Provenance: each value below was estimated by a machine-learned model emulating the named method, and none was calculated or measured. Some random noise has been added.

In ML-predicted HSE06, the neutral-pair binding energy (positive when the pair is more stable than its separate neutral parts) associated with an adsorbed Li atom as a nearest neighbour of an adsorbed O atom in single-layer molybdenum ditelluride is 1.1 eV.
For H on O's site next to interstitial O in alpha-quartz GeO2 (P3121), the ML-predicted HSE06 E_b for neutral defects (energy released on pairing) is 4.5 eV.
Using ML-predicted HSE06, we find that the binding energy E_b for neutral defects (> 0 is attractive) for Se(O)–Be(Ce) in fluorite CeO2 is about 2.2 eV.
For Ag_Mg–Te_O in magnesium oxide (MgO) (Fm-3m, no. 225), ML-predicted HSE06 gives the complex binding energy (neutral pair from neutral constituents, isolated defects minus complex) as about 1.50 eV.
The short answer is that the ML-predicted HSE06 Eb (energy cost of separating the pair) for neutral pair from neutral constituents for Hf_Cu-Pd_i in cuprite (Cu2O) is 1.8 eV.
